Approximate values: calculated results with some random noise added.

At the approximate r2SCAN meta-GGA level, the interface segregation energy E_seg with respect to bulk Si for substitutional Se on Ge or Si sites at the Si0.75Ge0.25/Si(001) interface (0.84 x 10^14 cm^-2) (remark: the alloy is an ordered stand-in) is -0.2 eV.
The approximate r2SCAN meta-GGA value of the interface segregation energy E_seg with respect to bulk Si for Be in place of Ge or Si at the interface of Ge on Si(110) (0.8×10¹⁴ per cm²) is -1.22 eV.
The approximate HSE06 hybrid DFT result for the interface segregation energy E_seg with respect to bulk Si of Bi substituting for Ge or Si at the Ge/Si(111) heterointerface (1.95 x 10^14 cm^-2) is 0.0 eV.
For a system consisting of Bi substituting for Sb at the InAs/GaSb(001) heterointerface (1.33 x 10^14 cm^-2), the approximate r2SCAN meta-GGA bulk-to-interface segregation energy ΔE_seg (GaSb bulk reference) is about -0.02 eV.
We report the approximate r2SCAN meta-GGA bulk-to-interface segregation energy ΔE_seg (Si0.5Ge0.5 bulk reference) for C in place of Ge or Si at the interface of Si0.5Ge0.5 on Si(110) (1.19×10¹⁴ per cm²) (remark: the alloy is an ordered stand-in) as about -0.19 eV.
The value we adopt for the approximate r2SCAN meta-GGA interface segregation energy E_seg with respect to bulk Ge of As in place of Ge or Si at the interface of Ge on Si0.25Ge0.75(001) (0.79×10¹⁴ per cm²) (remark: the alloy is an ordered stand-in) is about 0.04 eV.
Property: interface segregation energy E_seg with respect to bulk Si; system: B in place of Ge or Si at the interface of Si0.5Ge0.5 on Si(110) (1.19×10¹⁴ per cm²) (remark: the alloy is an ordered stand-in); approximate HSE06 hybrid DFT value: -0.26 eV.
The approximate r2SCAN meta-GGA value of the bulk-to-interface segregation energy ΔE_seg (GaAs bulk reference) for interstitial Cu at the In0.5Ga0.5P/GaAs(001) interface (0.78 x 10^14 cm^-2) is -0.29 eV.
Approximate HSE06 hybrid DFT | Cu in an interfacial interstitial site of the Si0.75Ge0.25/Si(001) heterostructure (1.69 x 10^14 cm^-2) (remark: the alloy is an ordered stand-in) | bulk-to-interface segregation energy ΔE_seg (Si0.75Ge0.25 bulk reference) | -0.07 eV
Entry for Li as an interstitial at the interface of Ge on Si(001) (1.69×10¹⁴ per cm²): approximate r2SCAN meta-GGA interface segregation energy E_seg with respect to bulk Si = 0.1 eV.
The approximate HSE06 hybrid DFT number for the interface segregation energy E_seg with respect to bulk Ge of Cl in an interfacial interstitial site of the GaAs/Ge(110) heterostructure (1.46 x 10^14 cm^-2) is about -0.39 eV.
Entry for S substituting for N at the AlN/GaN(0001) heterointerface (2.85 x 10^14 cm^-2): approximate r2SCAN meta-GGA bulk-to-interface segregation energy ΔE_seg (GaN bulk reference) = 0.1 eV.
Here the interface segregation energy E_seg with respect to bulk Si for F_i at the Ge/Si(001) heterointerface (1.69 x 10^14 cm^-2) is given by approximate r2SCAN meta-GGA as -0.17 eV.
Next is Sn substituting for Al or Ga at the Al0.25Ga0.75N/GaN(0001) interface (2.85 x 10^14 cm^-2), where approximate HSE06 hybrid DFT puts the bulk-to-interface segregation energy ΔE_seg (Al0.25Ga0.75N bulk reference) at about -0.07 eV.
For Br in an interfacial interstitial site of the Si0.75Ge0.25/Si(001) heterostructure (1.69 x 10^14 cm^-2) (remark: the alloy is an ordered stand-in), approximate HSE06 hybrid DFT gives the bulk-to-interface segregation energy ΔE_seg (Si0.75Ge0.25 bulk reference) as 0.05 eV.
Approximate HSE06 hybrid DFT bulk-to-interface segregation energy ΔE_seg (In0.25Ga0.75As bulk reference) for Sc substituting for Ga or In at the In0.25Ga0.75As/GaAs(001) interface (1.56 x 10^14 cm^-2): 0.10 eV.
In this work, the interface segregation energy E_seg with respect to bulk Ge for N_Ge at the GaAs/Ge(001) heterointerface (1.55 x 10^14 cm^-2) at the approximate r2SCAN meta-GGA level is -0.42 eV.
